Within ML-HSE06 with spin–orbit coupling, the GaSb/In0.5Al0.5As0.875P0.125 heterojunction on a (001) InP0.625Sb0.375 substrate (remark: this method failed a lab check) is found to have a conduction-band offset (second layer minus the first layer) of -0.26 eV.
Within ML-HSE06, Cs3TlCe2Te6 in C2/m is found to have an estimated bandgap energy of 0.79 eV.